Estimates, from a fitted model

ML-estimated lattice component of the thermal conductivity [W/(m K)]
CuIn0.32Al0.68Te2 = 3.98
Ag2AlN = 3.86
Tl0.97InZn0.03Se2 = 0.448
CrTe2Cu = 1.30
Fe3SiTe4S = 2.47
LaGe2Pt = 2.63
Ti2As0.2S0.8C = 17.1
DyNi0.74Sb0.1Bi1.66 = 1.44